Predictions of a model fitted to DFT (not first-principles results)

1. Fe3In2Sc (Pmma): ML-r²SCAN shear modulus 48.8 GPa
2. Th7Sc3Pt7Au3Pb7Sn3 (R3m): ML-r²SCAN+rVV10 shear modulus 43.9 GPa
3. La3Sb3Se10 (P-4m2): ML-r²SCAN+rVV10 shear modulus 25.1 GPa
4. LaNi3N (Pm-3m): ML-r²SCAN+rVV10 shear modulus 56 GPa
5. Mn6Na3KSi4O16 (P1): ML-r²SCAN+U shear modulus 28.7 GPa
6. La6Pt5Cu (P-1): ML-r²SCAN shear modulus 18.7 GPa
7. TiY3O6 (Ia-3): ML-r²SCAN+U shear modulus 62 GPa
8. Pt2SmSi2 (P4/nmm): ML-r²SCAN shear modulus 51 GPa